Machine-learning estimates for possibly hypothetical materials (not first-principles results):

Fm-3m Ir(110) on Fm-3m Rh2P(110) was studied in ML-r²SCAN+rVV10, where its contact potential across the interface equals 0.2 eV. Rh3Ga2Tl3K6F20 (No. 146) was studied in ML-r2SCAN meta-GGA, where its mean atomic volume equals 17 A^3/atom.